# Estimates from a network trained on simulations

Compound & Space group & Functional & Result \\
\hline
Sr$_{4}$Fe$_{3}$Mo$_{4}$RuO$_{23}$ & Imm2, #44 & ML-HSE & effective mass of a hole (m*$_{h}$) 7.1 m₀ \\
C$_{10}$H$_{12}$N$_{4}$O$_{3}$ & P2$_{1}$, #4 & ML-r²SCAN+rVV10 & effective mass of a hole (m*$_{h}$) 9.8 m₀ \\
BCr$_{3}$O$_{8}$ & C2/m, #12 & ML-r²SCAN+U & effective mass of a hole (m*$_{h}$) 6.6 m₀ \\
RbSrTaO4 & I-4 & ML-r²SCAN & effective mass of a hole (m*$_{h}$) 8.1 m₀ \\
Li$_{4}$SnGeO$_{6}$ & C2, #5 & ML-r²SCAN & effective mass of a hole (m*$_{h}$) 2.83 m₀ \\
Sr$_{18}$Ca$_{7}$Cu$_{2}$HgO$_{28}$ & P2$_{1}$/m, #11 & ML-r²SCAN & effective mass of a hole (m*$_{h}$) 6.5 m₀ \\
Ca$_{3}$Fe$_{2}$PbCl$_{2}$O$_{6}$ & P$\bar{4}$m2, #115 & ML-r²SCAN+U+rVV10 & effective mass of a hole (m*$_{h}$) 1.10 m₀ \\
Fr$_{2}$LaPuO$_{6}$ & Fm$\bar{3}$m, #225 & ML-r²SCAN & effective mass of a hole (m*$_{h}$) 2.74 m₀ \\
BaCaLa$_{2}$Cu$_{2}$Sb$_{2}$Te$_{4}$ & P2$_{1}$/c, #14 & ML-r²SCAN+rVV10 & effective mass of a hole (m*$_{h}$) 0.44 m₀ \\
C$_{27}$H$_{28}$AsF$_{2}$InPd & P1, #1 & ML-r²SCAN+rVV10 & effective mass of a hole (m*$_{h}$) 12.6 m₀ \\
CaPdPt$_{2}$O$_{6}$ & Cmmm, #65 & ML-r²SCAN & effective mass of a hole (m*$_{h}$) 1.43 m₀ \\
Fr$_{2}$TeCl$_{6}$ & Fm$\bar{3}$m, #225 & ML-r²SCAN+rVV10 & effective mass of a hole (m*$_{h}$) 2.73 m₀ \\
Ni$_{2}$Al$_{2}$Se$_{5}$ & P$\bar{3}$m1, #164 & ML-r²SCAN+rVV10 & effective mass of a hole (m*$_{h}$) 1.51 m₀ \\
FrAlF$_{6}$ & R$\bar{3}$, #148 & ML-r²SCAN & effective mass of a hole (m*$_{h}$) 18.9 m₀ \\
Hg$_{4}$TeSeCl$_{12}$ & P$\bar{1}$, #2 & ML-r²SCAN+rVV10 & effective mass of a hole (m*$_{h}$) 4.1 m₀ \\
Cs$_{4}$K$_{4}$HfTi$_{3}$Te$_{12}$ & P$\bar{1}$, #2 & ML-r²SCAN+rVV10 & effective mass of a hole (m*$_{h}$) 2.55 m₀ \\
K2ScMo2O8F & P42/m & ML-r²SCAN+U & effective mass of a hole (m*$_{h}$) 6.3 m₀ \\
Mo$_{2}$SiS$_{6}$ & Cmm2, #35 & ML-r²SCAN+rVV10 & effective mass of a hole (m*$_{h}$) 1.15 m₀ \\
KScGeBr$_{6}$ & P$\bar{3}$1c, #163 & ML-r²SCAN+rVV10 & effective mass of a hole (m*$_{h}$) 11.0 m₀ \\
RbKCdBr$_{4}$ & P2$_{1}$/m, #11 & ML-r²SCAN+rVV10 & effective mass of a hole (m*$_{h}$) 1.42 m₀ \\
BeZn$_{7}$Te$_{6}$S$_{2}$ & R3m, #160 & an ML model of a calculation of effective masses (r²SCAN on HSE06's structure, without spin-orbit coupling) & average effective mass of holes 0.44 m₀ \\
RbYSe2 & P63/mmc & ML-r²SCAN, without spin-orbit coupling, averaged at 300 K, over all directions & average effective mass of holes 0.82 m₀ \\
SnGdCl5 & C2/c & ML-r²SCAN+rVV10 & effective mass of a hole (m*$_{h}$) 1.51 m₀ \\
Rb$_{4}$HgS$_{3}$ & Cc, #9 & ML-r²SCAN & effective mass of a hole (m*$_{h}$) 9.0 m₀ \\